Formula & Theory & Remark & Work per unit area to separate the interface without relaxation [J/m^2] \\
\hline
Fe3Ta on amorphous Al2O3 & ML-r2SCAN & a learned potential made the glass & 2.5 \\